Rough figures, taken from calculations and perturbed at random

Task: estimate the approximate HSE06 result for the nearest-neighbour configuration of a vacancy on the O sublattice and a single Sr atom replacing Hf in ferroelectric orthorhombic HfO2.
Answer: binding energy for Sr_Hf(-2) + v_O(0) → Sr_Hf–v_O(-2) 0.19 eV

Q: What does approximate r2SCAN give for mobile interstitial Au, q = +3 in tetragonal SrTiO3 (remark: r2SCAN's barrier changed by -0.31 eV from the smaller supercell to the larger, so it may not be converged in the cell's size)?
A: The migration energy (in all three dimensions) is 2.43 eV.

Task: estimate the approximate HSE06 result for the V_Si-O_i complex in beta-Si3N4 (remark: v_Si–O_i(+2) can rearrange into a lower defect; v_Si–O_i can rearrange into a lower defect; v_Si can rearrange into a lower defect).
Answer: binding energy (positive if they attract) (v_Si(0) + O_i(+1) + h⁺ → v_Si–O_i(+2)) 4.14 eV

Q: What does approximate HSE06 give for the Zn vacancy in the first coordination shell of Al occupying one Zn site in zinc-blende ZnTe?
A: The complex binding energy for total charge 0 is -0.06 eV.

Q: What does approximate HSE06 give for the first-neighbour pair formed by Cl occupying one O site and the Hf-on-Al substitution in alpha-Al2O3 (R-3c) (remark: Cl_O–Hf_Al(0) has rearranged away from the named sites; the host may rearrange around Cl_O–Hf_Al(0))?
A: The defect-pair binding energy for Cl_O(+1) + Hf_Al(-1) → Cl_O–Hf_Al(0) is 1.4 eV.

Task: estimate the approximate HSE06 result for one Ca atom in place of a host Y atom as a nearest neighbour of a single Hf atom replacing Y in cubic Y2O3 (Ia-3).
Answer: neutral binding energy 4.65 eV

Q: What does approximate HSE06 give for C on O's site next to La on Zr's site in HfZrO4 (Pc) (an ordered alloy) (remark: the host may rearrange around C_O–La_Zr(+5); C_O–La_Zr(+5) may not be converged; the host may rearrange around C_O–La_Zr(+3))?
A: The transition level above valence band (+5/+3) is 3.2 eV.

Q: What does approximate HSE06 give for the +1 state of the interstitial Ga atom in SiC (4H)?
A: The migration barrier (within the (0 0 1) plane) is 1.81 eV.

Task: estimate the approximate HSE06 result for a S vacancy paired with an extra, interstitial H atom in 2H-WS2 (P63/mmc).
Answer: transition level above valence band (0/-1) 0.86 eV

Q: What does approximate HSE06 give for the nearest-neighbour pair of the N-on-O substitution and the Cl_O substitutional defect in monoclinic ZrO2?
A: The binding energy (positive if they attract) (between neutral defects) is 4.01 eV.

Task: estimate the approximate HSE06 result for Ca on Al's site next to S on N's site in 2H-AlN.
Answer: binding energy with the Fermi level at the valence band's top 0.09 eV

Task: estimate the approximate HSE06 result for Hf on In's site next to Zn on Ga's site in crystalline InGaZnO4, with Ga and Zn ordered in rows.
Answer: binding energy at E_F = the conduction band's bottom 0.35 eV

Task: estimate the approximate HSE06 result for the first-neighbour pair formed by Ge occupying one In site and Ga occupying one In site in bixbyite In2O3.
Answer: equilibrium binding energy at the host's own trapped hole's level -0.57 eV

Q: What does approximate HSE06 give for Sn migration by the vacancy mechanism in TiO2 (I41/amd) (anatase, on Ti's site, paired with a vacancy of Ti, charge -4) (remark: The r2SCAN search in 96 sites also met a path whose top is at only about 2.1 eV)?
A: The kinetic barrier to long-range diffusion (in all three dimensions) is 2.37 eV.

Q: What does approximate HSE06 give for the Ge_Ga-N_i pair in wurtzite GaN (P63mc)?
A: The pair binding energy for a Fermi level at the conduction band's bottom is 0.32 eV.

Task: estimate the approximate HSE06 result for interstitial H next to interstitial H in wurtzite ZnO (P63mc).
Answer: position of the +2/0 level above the VBM 2.58 eV